# Neural-network predictions

When Fe$_{3}$RuO$_{6}$ (space group No. 5) is calculated with ML-r2SCAN meta-GGA (remark: without LO-TO splitting), the highest Γ-point phonon frequency is 668 1/cm.

When BeTe(110) contacted by ZrIr$_{2}$ is calculated with ML-r²SCAN with HSE06 band edges (remark: this method failed a lab check), the Φ$_{Bn}$ is 1.59 eV.

We ran ML-r2SCAN meta-GGA on BaCa$_{2}$Sb$_{2}$O$_{7}$ (space group No. 139) and found that its Drude plasma frequency is 2.99 eV.

We ran ML-r²SCAN+rVV10 on SrBr$_{3}$F$_{13}$ (space group No. 36) and found that its estimated band gap E$_{g}$ is 3.58 eV.

When the (011) surface of LiIn4P3SeS (space group Imm2) is calculated with ML-r²SCAN+rVV10, the γ$_{surf}$ is 0.77 J m-2.

When the (331) Mn$_{3}$PSe$_{4}$ surface (space group No. 215) (from the bulk band edges) is calculated with ML-r2SCAN meta-GGA, the valence band maximum below the vacuum level is 5.63 eV.

When Ta-La-Ti-O glass (cation ratio Ta:La:Ti = 53:32:15) is calculated with ML-r2SCAN meta-GGA (remark: a learned potential made the glass), the zero-frequency dielectric constant is 21.3.

We ran ML-r²SCAN+rVV10 on silicon-arsenic-sulfur glass (17 at.% Si, 46 at.% As and 37 at.% S) (remark: a learned potential made the glass) and found that its dens. is 3.14 g cm⁻³.

When Mn$_{2}$Ge$_{2}$TeO$_{11}$ (space group No. 2) is calculated with ML-r2SCAN meta-GGA, the ε$_{∞}$ (r2SCAN) is 5.29.

We ran ML-r²SCAN+rVV10 on the (110) Ba$_{4}$Al$_{6}$O$_{12}$Te surface (space group No. 217) (from the bulk band edges) and found that its valence band maximum below the vacuum level is 4.75 eV.

We ran ML-HSE06 with spin-orbit coupling where it matters, averaged at 300 K, over all directions on In$_{3}$PSe$_{2}$Te (space group No. 12) (carriers: holes) and found that its average hole effective mass (HSE06) is 0.53 m_e.

When Cr$_{3}$In$_{6}$Br$_{4}$Cl$_{2}$F$_{6}$ (space group No. 2) is calculated with ML-r²SCAN+U, the formation energy from the elements is -1.59 eV/atom.

We ran ML-r²SCAN+rVV10 with HSE06 band edges on the orthorhombic BaSiN$_{2}$(010)/GeO$_{2}$(01-11) (P3$_{2}$21) heterojunction and found that its valence band lineup (BaSiN$_{2}$ measured from GeO$_{2}$) is 4.29 eV.

When Cd$_{2}$AuAlS$_{4}$ (space group No. 121) is calculated with ML-r2SCAN meta-GGA, the incompressibility is 67 GPa.

When Pt3Ta on amorphous SiO2 is calculated with ML-r2SCAN meta-GGA (remark: a learned potential made the glass; this method failed a lab check), the effective work function (EWF) is 4.69 eV.

We ran ML-r²SCAN with HSE06 band edges on Rh3Se8 on Ge(110) (remark: this method failed a lab check) and found that its Φ$_{Bn}$ is 0.47 eV.

We ran ML-r2SCAN meta-GGA on the (011) double perovskite La$_{2}$MnTiO$_{6}$ surface and found that its valence band maximum below the vacuum level is 3.52 eV.

We ran ML-r²SCAN+rVV10 on rutile-type CoF$_{2}$(100)/SnSe(100) (Pnma) (remark: this method failed a lab check) and found that its work of separation per unit area is 0.33 J m-2.

When N substituting for Te in Ge(TeO$_{3}$)$_{2}$ (space group No. 14) (under the most favorable growth conditions for the defect) is calculated with ML-r²SCAN with HSE06 band edges (remark: further charges may be stable), the defect formation energy at mid-gap is 4.19 eV.

When K$_{2}$Cd$_{3}$SiAs$_{4}$ (space group No. 4) is calculated with ML-r²SCAN+rVV10, the CBM effective mass is 0.160 m_e.

When the interface of PbTiO$_{3}$ with Ba$_{0.5}$Ca$_{0.5}$SnO$_{3}$ (substrate: KTaO$_{3}$(001)) is calculated with an ML model of a dielectric-dependent hybrid + SOC (remark: this method failed a lab check), the conduction band lineup (Ba$_{0.5}$Ca$_{0.5}$SnO$_{3}$ measured from PbTiO$_{3}$) is 0.08 eV.

We ran ML-HSE06 hybrid DFT on a S-on-Pb antisite defect in Mg$_{2}$PbS$_{3}$ (space group No. 9) (remark: further charges may be stable) and found that its (-/0) CTL above the VBM is 1.23 eV.

We ran ML-r²SCAN+U on Fr$_{12}$TlFe$_{3}$F$_{24}$ (space group No. 14) and found that its formation energy from the elements is -2.79 eV/atom.

When N on Te's site in Zn3BeTe4 (space group P-43m) is calculated with ML-HSE06 hybrid DFT (remark: further charges may be stable), the (-/0) CTL above the VBM is 0.10 eV.